| Crystal | Space group | System | Functional | IP [eV] |
|---|---|---|---|---|
| NaCdN | Cmce | (100) surface | ML-r2SCAN | 3.0 |
| Lu3ScS6 | P21/m | (10-1) surface | ML-r2SCAN+rVV10 | 6.1 |